Estimated by a model fitted to DFT

With ML-predicted r2SCAN+rVV10, we obtain for BaMoO₄(101) with a K₂PtS₂(011) overlayer a work of separation of 0.5 J/m^2.
With ML-predicted r2SCAN+rVV10, we obtain for Ta(111) with a WSi₂(110) overlayer a work of separation of 4.61 J/m^2.
Calculations on Cmc21 K2Se3(110) on Pmc21 AlGaN2(010) [wurtzite (10-10)] with ML-predicted r2SCAN+rVV10 yield a work of separation of 0.63 J/m^2.
With ML-predicted r2SCAN+rVV10, we obtain for P42/mnm MoO2(100) on Pnna BiNbO4(110) (remark: this method failed a lab check: work of separation) a work of separation of 1.65 J/m^2.
With ML-predicted r2SCAN+rVV10, we obtain for Pm-3m YbPd(111) on Pm-3m CuAu3(100) a work of separation of 2.97 J/m^2.
With ML-predicted r2SCAN+rVV10, we obtain for Pnma La2TiO5(001) on P4/nmm SnO(001) a work of separation of 0.46 J/m^2.
With ML-predicted r2SCAN+rVV10, we obtain for P63/mcm Sc5Si3(10-10) on I4/mmm Gd2BiO2(103) a work of separation of 2.36 J/m^2.
With ML-predicted r2SCAN+rVV10, we obtain for Im-3m Nb(110) on Fd-3m Si(111) (remark: this method failed a lab check: work of separation) a work of separation of 3.71 J/m^2.
Calculations on Ca₂Si(001) with a LaMg₃(100) overlayer with ML-predicted r2SCAN+rVV10 (remark: this method failed a lab check: work of separation) yield a work of separation of 1.25 J/m^2.
With ML-predicted r2SCAN+rVV10, we obtain for Pt(100) with a HfIr₃(100) overlayer a work of separation of 6.79 J/m^2.
Calculations on Fm-3m Rh(110) on I4/mmm TaNi2(110) with ML-predicted r2SCAN+rVV10 yield a work of separation of 5.13 J/m^2.
With ML-predicted r2SCAN+rVV10, we obtain for Fm-3m Ir(110) on P63/mmc LiO(10-10) (remark: this method failed a lab check: work of separation) a work of separation of 0.99 J/m^2.
Calculations on LaMg(100) with a Fe₄N(100) overlayer with ML-predicted r2SCAN+rVV10 yield a work of separation of 2.62 J/m^2.
With ML-predicted r2SCAN+rVV10, we obtain for Bi₂O₂Se(112) with a fcc Co(111) overlayer (remark: this method failed a lab check: work of separation) a work of separation of 1.52 J/m^2.
With ML-predicted r2SCAN+rVV10, we obtain for P-6m2 NbN(10-10) on I4/mmm MoSi2(001) a work of separation of 2.03 J/m^2.
With ML-predicted r2SCAN+rVV10, we obtain for TiSi₂(111) [Fddd] with a Pd₂₀Te₇(011̄2) overlayer a work of separation of 2.81 J/m^2.
Calculations on P63/mcm Hf5Si3(10-10) on Pm-3n Nb3Sn(100) with ML-predicted r2SCAN+rVV10 yield a work of separation of 3.86 J/m^2.
With ML-predicted r2SCAN+rVV10, we obtain for Cu₃Al(100) with a Ti₅Si₃(101̄0) overlayer a work of separation of 3.45 J/m^2.
Calculations on a Cu₃Au(111) coating on BaO-terminated BaZrO₃(001) (cubic perovskite type) with ML-predicted r2SCAN+rVV10 (remark: this method failed a lab check: a work of adhesion's change between two substrates) yield a work of separation of 0.93 J/m^2.
Calculations on BaZnOS(010) with a Ni(100) overlayer with ML-predicted r2SCAN+rVV10 (remark: this method failed a lab check: work of separation) yield a work of separation of 1.64 J/m^2.
With ML-predicted r2SCAN+rVV10, we obtain for GaSb(110) with a Bi(011̄2) overlayer (remark: this method failed a lab check: work of separation) a work of separation of 0.46 J/m^2.
With ML-predicted r2SCAN+rVV10, we obtain for WB(001) with a FeAl₃Si₂(100) overlayer a work of separation of 3.06 J/m^2.
With ML-predicted r2SCAN+rVV10, we obtain for MgIn₂S₄(100) with a FeP₂(101) overlayer a work of separation of 0.88 J/m^2.
Calculations on Sb₂Te(0001) with a TbHg(110) overlayer with ML-predicted r2SCAN+rVV10 yield a work of separation of 1.58 J/m^2.
Calculations on P63/mmc Tl(0001) on Pm-3m SrHg(111) with ML-predicted r2SCAN+rVV10 yield a work of separation of 1.33 J/m^2.
With ML-predicted r2SCAN+rVV10, we obtain for TaO₂(110) with a HoS(100) overlayer a work of separation of 1.69 J/m^2.
With ML-predicted r2SCAN+rVV10, we obtain for Si₂N₂O(100) with a Cu₂HgGeS₄(103) overlayer a work of separation of 1.68 J/m^2.
Calculations on RbMnF₃(100) with a ZnAl₂O₄(100) overlayer with ML-predicted r2SCAN+rVV10 yield a work of separation of 1.89 J/m^2.
Calculations on Cmce BaSiN2(010) on P-3m1 MgBe2N2(10-11) with ML-predicted r2SCAN+rVV10 yield a work of separation of 0.26 J/m^2.
Calculations on Im-3m Li(100) on I4/m Nb5Se4(110) with ML-predicted r2SCAN+rVV10 yield a work of separation of 1.32 J/m^2.
Calculations on La₂SiO₅(010) with a MgAu(110) overlayer with ML-predicted r2SCAN+rVV10 (remark: this method failed a lab check: work of separation) yield a work of separation of 0.91 J/m^2.
With ML-predicted r2SCAN+rVV10, we obtain for I4/mcm CoSn2(101) on P63/mmc La(0001) a work of separation of 2.51 J/m^2.